Li2ZnSnO4 in I-4, Co on Zn's site
functional: ML-DD-RSH-CAM
remark: further charges may be stable
(+1/0) CTL above the VBM: 2.96 eV

AgZn in C2/m, no. 12, (010) face
functional: ML-r2SCAN+rVV10
γ_surf: 1.24 J/m2

O8H18Cu2Br2N2 in P21/c
functional: ML-HSE06
predicted electronic band gap: 3.91 eV

WNi₄/AlSb(110) interface
functional: ML-r²SCAN
energy per unit interface area: 0.49 J/m2

PbS(110) [Fm-3m] grown on Ba₃P₂O₈(0001) [R-3m]
functional: ML-r2SCAN+rVV10 with HSE06 band edges
band offset VBM(PbS) − VBM(Ba₃P₂O₈): 2.38 eV

BaGa3Sn3Pd2 in C2/m
functional: ML-r²SCAN
ω_p: 4.38 eV

Y3Ta3SiO14 in P-1, (-111) surface, from the bulk band edges
functional: ML-r²SCAN
ionization potential (IP): 7.61 eV

LaLuH₄ in R3, no. 146
functional: ML-r²SCAN
bulk modulus: 74 GPa